Values estimated by a neural network for known or invented materials.

According to ML-r2SCAN with HSE06 band edges, a ReO<sub>3</sub>/ZnO(10-10) Schottky contact (remark: this method failed a lab check) has an electron barrier height of 1.06 eV. At the ML-r2SCAN with HSE06 band edges level, a PtCoO<sub>2</sub>/Si(001) Schottky contact, with interfacial Ge (remark: this method failed a lab check) shows an electron barrier height of 0.39 eV. At the ML-r2SCAN with HSE06 band edges level, an AuCu/Si(001) Schottky contact (remark: this method failed a lab check) shows an electron barrier height of 0.62 eV. At the ML-r2SCAN with HSE06 band edges level, a HfMo<sub>2</sub>/c-BN(110) Schottky contact (remark: this method failed a lab check) shows an electron barrier height of 3.21 eV. At the ML-r2SCAN with HSE06 band edges level, a Mn<sub>5</sub>Si<sub>3</sub>/O-terminated diamond(110) Schottky contact (remark: this method failed a lab check) shows an electron barrier height of 3.30 eV. According to ML-r2SCAN with HSE06 band edges, a MoNi<sub>3</sub>/AlP(001) Schottky contact (remark: this method failed a lab check) has an electron barrier height of 0.80 eV. According to ML-r2SCAN with HSE06 band edges, a ZrNi<sub>2</sub>Si<sub>2</sub>/diamond(001) Schottky contact (remark: this method failed a lab check) has an electron barrier height of 4.29 eV. According to ML-r2SCAN with HSE06 band edges, LaOs2 on Ge(110) (remark: this method failed a lab check) has an electron barrier height of 0.59 eV. According to ML-r2SCAN with HSE06 band edges, a Mg<sub>2</sub>Y/Si(110) Schottky contact (remark: this method failed a lab check) has an electron barrier height of 0.35 eV. At the ML-r2SCAN with HSE06 band edges level, a Ti<sub>3</sub>Pt<sub>5</sub>/Ge(110) Schottky contact (remark: this method failed a lab check) shows an electron barrier height of 0.56 eV. According to ML-r2SCAN with HSE06 band edges, GdSi2 on ZnO(10-10) (remark: this method failed a lab check; 4f levels left out) has an electron barrier height of -0.29 eV. At the ML-r2SCAN with HSE06 band edges level, a V/ZnO(0001) Schottky contact (remark: this method failed a lab check) shows an electron barrier height of -0.56 eV. At the ML-r2SCAN with HSE06 band edges level, a Ti<sub>3</sub>Pt<sub>5</sub>/GaN(10-10) Schottky contact (remark: this method failed a lab check) shows an electron barrier height of 0.71 eV. At the ML-r2SCAN with HSE06 band edges level, a Sc<sub>2</sub>Pt/β-Ga<sub>2</sub>O<sub>3</sub>(001) Schottky contact (remark: this method failed a lab check) shows an electron barrier height of -0.12 eV. At the ML-r2SCAN with HSE06 band edges level, an In/4H-SiC(000-1) Schottky contact (remark: this method failed a lab check) shows an electron barrier height of 2.61 eV. According to ML-r2SCAN with HSE06 band edges, a RhTe/Ge(110) Schottky contact (remark: this method failed a lab check) has an electron barrier height of 0.62 eV. At the ML-r2SCAN with HSE06 band edges level, a V/N-terminated diamond(001) Schottky contact (remark: this method failed a lab check) shows an electron barrier height of 3.42 eV. According to ML-r2SCAN with HSE06 band edges, a CoSb/Si(001) Schottky contact, with interfacial Ge (remark: this method failed a lab check) has an electron barrier height of 0.53 eV. At the ML-r2SCAN with HSE06 band edges level, an Au<sub>5</sub>Sn/β-Ga<sub>2</sub>O<sub>3</sub>(100) Schottky contact (remark: this method failed a lab check) shows an electron barrier height of 0.61 eV. According to ML-r2SCAN with HSE06 band edges, a MoNi<sub>3</sub>/CdSe(0001) Schottky contact (remark: this method failed a lab check) has an electron barrier height of -0.29 eV. According to ML-r2SCAN with HSE06 band edges, a RuO<sub>2</sub>/Si(110) Schottky contact (remark: this method failed a lab check) has an electron barrier height of 0.43 eV. According to ML-r2SCAN with HSE06 band edges, a Nb<sub>3</sub>Ga<sub>2</sub>/H-terminated diamond(111) Schottky contact (remark: this method failed a lab check) has an electron barrier height of 4.74 eV. At the ML-r2SCAN with HSE06 band edges level, ZrRu2 on CdZnTe2(001) (remark: this method failed a lab check) shows an electron barrier height of 0.78 eV. According to ML-r2SCAN with HSE06 band edges, Zn on β-Ga2O3(001) (remark: this method failed a lab check) has an electron barrier height of 0.69 eV. At the ML-r2SCAN with HSE06 band edges level, a TaMoN/Si(110) Schottky contact, with interfacial W (remark: this method failed a lab check) shows an electron barrier height of 0.49 eV. At the ML-r2SCAN with HSE06 band edges level, a Na/H-terminated diamond(001) Schottky contact (remark: this method failed a lab check) shows an electron barrier height of 4.03 eV. According to ML-r2SCAN with HSE06 band edges, a Hf<sub>2</sub>Pd/Cd<sub>2</sub>SeTe(001) Schottky contact (remark: this method failed a lab check) has an electron barrier height of -0.06 eV. According to ML-r2SCAN with HSE06 band edges, an YGe/CdSe(10-10) Schottky contact (remark: this method failed a lab check) has an electron barrier height of -0.34 eV. At the ML-r2SCAN with HSE06 band edges level, a HfGe/GaN(10-10) Schottky contact (remark: this method failed a lab check) shows an electron barrier height of 0.64 eV. At the ML-r2SCAN with HSE06 band edges level, a CuS/InGaP<sub>2</sub>(110) Schottky contact (remark: this method failed a lab check) shows an electron barrier height of 0.92 eV. According to ML-r2SCAN with HSE06 band edges, ZrCu5 on Ge(001) (remark: this method failed a lab check) has an electron barrier height of 0.37 eV. According to ML-r2SCAN with HSE06 band edges, a MoIr<sub>3</sub>/In<sub>2</sub>AsP(110) Schottky contact (remark: this method failed a lab check) has an electron barrier height of -0.18 eV.